Estimates for ideal, clean interfaces

P-6m2 TaN(10-10) on Fm-3m ThO2(111) was studied in surrogate r2SCAN+rVV10 (remark: this method failed a lab check: work of separation), where its work of separation equals 1 J/m².
Within surrogate r2SCAN+rVV10, a Mo2C(101) [Pbcn]/MgAl2C2(0001) [P-3m1] stack (remark: this method failed a lab check: work of separation) is found to have a work of separation of 2.67 J/m².
Within surrogate r2SCAN+rVV10, Pm-3n Nb3Au(110) on Pm-3m LaZn(110) is found to have a work of separation of 3.03 J/m².
Within surrogate r2SCAN+rVV10, an YPd3(111) [Pm-3m]/Ba5Ta4O15(0001) [P-3m1] stack (remark: this method failed a lab check: work of separation) is found to have a work of separation of 1.5 J/m².
Within surrogate r2SCAN+rVV10, Bi(0001)/MoC(10−11) (tungsten carbide type) (remark: this method has passed no lab check, and failed one on pairs that react) is found to have a work of separation of 1.35 J/m².
a CdTe(110) [F-43m]/YF3(111) [Pnma] stack was studied in surrogate r2SCAN+rVV10, where its work of separation equals 0.47 J/m².
Within surrogate r2SCAN+rVV10, a MgCl2(0001) [P-3m1]/CaTe(100) [Fm-3m] stack is found to have a work of separation of 0.18 J/m².
Cd(0001)/Sr-terminated SrHfO3(101) (orthorhombic perovskite type) was studied in surrogate r2SCAN+rVV10 (remark: this method failed a lab check: a work of adhesion's change between two substrates), where its work of separation equals 0.68 J/m².
Within surrogate r2SCAN+rVV10, an IrO2(100) [P42/mnm]/VN(100) [Fm-3m] stack is found to have a work of separation of 2.36 J/m².
a Mo2GaC(0001) [P63/mmc]/LaRh2(100) [Fd-3m] stack was studied in surrogate r2SCAN+rVV10, where its work of separation equals 4.03 J/m².
Within surrogate r2SCAN+rVV10, Fd-3m LiGa(100) on P63/mmc MoTe2(0001) (remark: this method failed a lab check: work of separation) is found to have a work of separation of 0.41 J/m².
Within surrogate r2SCAN+rVV10, Hf(0001)/ZrO2-terminated BaZrO3(001) (cubic perovskite type) (remark: this method failed a lab check: a work of adhesion's change between two substrates) is found to have a work of separation of 1.78 J/m².
P-3m1 Zr5Te6(11-20) on P63/mmc PdTe(0001) was studied in surrogate r2SCAN+rVV10, where its work of separation equals 1.98 J/m².
Within surrogate r2SCAN+rVV10, a LaTe(100) [Fm-3m]/Al(111) [Fm-3m] stack is found to have a work of separation of 1.12 J/m².
Cmcm YSi(010) on P6/mmm YCu5(11-21) was studied in surrogate r2SCAN+rVV10, where its work of separation equals 2.14 J/m².
a RuAl(100) [Pm-3m]/Ca(110) [Fm-3m] stack was studied in surrogate r2SCAN+rVV10, where its work of separation equals 3.01 J/m².